## tetragonal PNbO₄ [I-4, no. 82]
ML-r2SCAN+SOC results
magnitude of the conduction-band spin splitting: 1 meV

## trigonal YNb₂C₃ [P-3m1, no. 164]
ML-r2SCAN results
formation enthalpy with spin-orbit coupling: -0.6 eV per atom

## tetragonal LiNiAu₂ [P4mm, no. 99]
ML-r2SCAN results
P-wave velocity V_P: 3.5 km/s

## monoclinic CuAg₂O₂F₆ [Cm, no. 8]
ML-r2SCAN results
elastic constant C13: 31 GPa

## monoclinic Ag₂Zn(SCN)₄ [C2/c, no. 15]
ML-r2SCAN results
polaron binding energy E_p (holes): 121 meV

## monoclinic Ba₄TiP [P2/m, no. 10]
ML-r2SCAN+rVV10 results
reflectivity at the dip wavelength: 29 %

## trigonal CaYZn₂Al₂ [P-3m1, no. 164]
ML-r2SCAN results
bulk modulus B: 55 GPa

## orthorhombic Se₆Sn₂Si [Immm, no. 71], at T = 300 K
ML-r2SCAN results
90% thermal conductivity accumulation frequency: 81 cm-1

## orthorhombic Cu₅PdPt₆ [Cmmm, no. 65]
ML-r2SCAN results
charge-current spin polarization P_j: 14 %

## triclinic C₁₇H₁₂Cl₂N₂O₂Pb [P-1, no. 2]
ML-r2SCAN+rVV10 results
formation enthalpy with spin-orbit coupling: -0.2 eV per atom

## triclinic Ba₂Cu₂WO₂S₂ [P-1, no. 2]
ML-HSE06 results
predicted minimum direct energy gap: 1.5 eV

## CrO₂(100) (P4₂/mnm)/WB₂(0001) (P6₃/mmc), coincidence cell 2
ML-r2SCAN+rVV10 results
contact potential difference Φ(film) − Φ(substrate): 1.6 eV

## monoclinic C₁₇H₁₄KFN₂Ga₂ [P2₁, no. 4]
ML-r2SCAN+SOC results
spin splitting of the valence band: 0.0 meV

## hexagonal Nb₅N₆ [P6₃/mcm, no. 193]
ML-r2SCAN results
lowest bulk plasmon energy: 16 eV

## orthorhombic Sr₃La₃Ru₄Pb₁₄ [Cmmm, no. 65]
ML-r2SCAN results
ε_2^inter(1.25 eV): 27

## triclinic Ge₄SeO₃ [P-1, no. 2]
ML-r2SCAN+rVV10 results
m_e* (DOS): 0.9 m0

## hexagonal Nb₄CaAl₂As [P-6m2, no. 187]
ML-r2SCAN results
ε_2^inter(1.5 eV): 24

## orthorhombic Ca₃Ti₃Al₂O₁₂ [Pbcm, no. 57]
ML-r2SCAN+rVV10 results
cell volume per atom: 11 A^3/atom

## hexagonal CaZr₆Sc₂Ta₄Pt₂ [P-62m, no. 189]
ML-r2SCAN results
crystal binding energy relative to isolated atoms: 6.1 eV per atom

## orthorhombic Hf₂Mn₆Be₄B₁₂W₃ [Imm2, no. 44]
ML-r2SCAN results
formation enthalpy with spin-orbit coupling: -0.5 eV per atom

## tetragonal Ti₁₄Co₃Ir₅Au [P4₂/m, no. 84]
ML-r2SCAN results
speed of sound (transverse waves): 2.7 km/s

## monoclinic CuInZrSe₃ [P2₁/m, no. 11]
ML-r2SCAN shifted to the HSE06 gap results
maximum theoretical PV efficiency for a 0.5-micrometer-thick absorber (direct absorption only): 21 %

## monoclinic BaSnF₅ [C2/c, no. 15]
ML-r2SCAN results
m_h* along c: 1.6 m0

## cubic Sc₃Zn₃Se [Fd-3m, no. 227]
ML-r2SCAN results
ε_2^inter(5 eV): 9